# A fitted model's guesses for possibly hypothetical materials (not simulated directly)

With ML-r2SCAN, we obtain for Ba2HfIrO6 (space group P-3m1) a rigidity modulus of 64 GPa.

With ML-r²SCAN+rVV10, we obtain for a L12 NbRh3 (100)/InSe (0001) [P6_3/mmc] junction (remark: this method failed a lab check) a W_sep of 1.71 J/m².

With ML-r²SCAN with HSE06's shift, we obtain for amorphous Al88B12 oxide (remark: a learned potential made the glass; this method failed a lab check) an estimated band gap energy by the Tauc method of 5.76 eV.

With ML-r²SCAN+U, we obtain for LiMn2NiO4 (space group I4/mmm) an estimated energy band gap of 0.42 eV.

With ML-r2SCAN, we obtain for AlCu2InLa2 (space group Pm) a free-carrier plasma frequency of 2.42 eV.

With ML-r2SCAN, we obtain for CuLi (space group P-3m1) a free-carrier plasma frequency of 6.94 eV.

With ML-r²SCAN+U, we obtain for Ca3Ir3Mo2O26Ru6Sr4 (space group I4/m) a formation enthalpy of -1.99 eV/atom.

Calculations on Au3Ba on an a-Al2O3 substrate with ML-r2SCAN (remark: a learned potential made the glass) yield an unrelaxed work of adhesion of 1.22 J/m².